Formula  Method  Remark  Static relative permittivity
a-Bi–Ge–O (20.2 at.% Bi, 16.5 at.% Ge and 63.3 at.% O)  ML-r²SCAN  a learned potential made the glass  18.0
amorphous Si58Ti28Sr14 oxide  ML-r²SCAN  a learned potential made the glass  8.5
a-La–Te–O (38.1 at.% La, 1.6 at.% Te and 60.3 at.% O)  ML-r²SCAN  a learned potential made the glass  26.4
amorphous Sn80Sc14Te6 oxide  ML-r²SCAN  a learned potential made the glass  15.1
amorphous Co72Al23Y5 oxide  ML-r²SCAN  a learned potential made the glass  12.7
amorphous H38N27Si8P27 at 2.545 g/cm³  ML-r²SCAN  a learned potential made the glass  8.6
a-Lu–Ti–Sc–O (23 at.% Lu, 8.4 at.% Ti, 6.9 at.% Sc and 61.7 at.% O)  ML-r²SCAN  a learned potential made the glass  18.3
a-SiN0.961 (ρ = 2.627 g/cm³)  ML-r²SCAN  a learned potential made the glass  9.5
a-Zr–Ti–Nb–Si–O (9.6 at.% Zr, 8.7 at.% Ti, 7.1 at.% Nb, 6.8 at.% Si and 67.8 at.% O)  ML-r²SCAN  a learned potential made the glass  17.8
amorphous Mg45Sn39Ta12Zn4 oxide  ML-r²SCAN  a learned potential made the glass  14.1
amorphous Pb54Sc25La21 oxide  ML-r²SCAN  a learned potential made the glass  20.6
amorphous Ge63Ti22Zn9Bi6 oxide  ML-r²SCAN  a learned potential made the glass  10.0
a-GeSbSe (atomic ratio Ge:Sb:Se = 7:29:64)  ML-r²SCAN  a learned potential made the glass  20.3
a-Zr–Si–Ga–B–O–N (18.5 at.% Zr, 10 at.% Si, 6.5 at.% Ga, 3.5 at.% B, 40.6 at.% O and 20.9 at.% N)  ML-r²SCAN  a learned potential made the glass  16.4
a-GeAsSe (atomic ratio Ge:As:Se = 30:24:46)  ML-r²SCAN  a learned potential made the glass  12.9
a-Ba–Zn–O–N (36.7 at.% Ba, 18.1 at.% Zn, 26.2 at.% O and 19 at.% N)  ML-r²SCAN  a learned potential made the glass  18.8
a-Si–Ca–O–N (23.1 at.% Si, 18.1 at.% Ca, 47.6 at.% O and 11.2 at.% N)  ML-r²SCAN  a learned potential made the glass  9.4
a-Si–La–Y–O–N (27.3 at.% Si, 12.2 at.% La, 2.5 at.% Y, 20.9 at.% O and 37.1 at.% N)  ML-r²SCAN  a learned potential made the glass  14.9
amorphous Zr84Si16 oxide  ML-r²SCAN  a learned potential made the glass  19.9
a-Al–Si–O–N (27.2 at.% Al, 14.6 at.% Si, 34.3 at.% O and 23.8 at.% N)  ML-r²SCAN  a learned potential made the glass  8.5
a-ZrNO (atomic ratio Zr:N:O = 30:66:4, ρ = 2.909 g/cm³)  ML-r²SCAN  a learned potential made the glass  23.6
amorphous Sr79Li21 oxide  ML-r²SCAN  a learned potential made the glass  13.4
amorphous Ta62Ge27Ca11 oxide  ML-r²SCAN  a learned potential made the glass  14.1
a-SrSe (atomic ratio Sr:Se = 7:93)  ML-r²SCAN  a learned potential made the glass  9.6